Estimated by a model fitted to DFT

alpha-Al2O3 (space group R-3c), nearest-neighbour configuration of a vacancy left by a missing Al atom and interstitial Cu / ML-predicted HSE06 (remark: shallow levels aren't counted) / +1/0 thermodynamic level below the CBM: 7.01 eV
rhombohedral LaAlO3 (space group R-3c), Na on the Al site paired with Re at a La site / ML-HSE06 / energy lowering upon pairing, Na_Al(-2) + Re_La(+4) → Na_Al–Re_La(+2): 1.77 eV
tetragonal rutile SnO2, calcium on the tin site next to titanium replacing a tin atom / ML-estimated HSE06 / Fermi-level-dependent binding energy at mid-gap: 0.43 eV
wurtzite GaN, substitutional Lu on the Ga sublattice paired with a vacant N site / ML-estimated HSE06 (remark: shallow levels aren't counted) / E(+2/+1) − E_VBM: 0.49 eV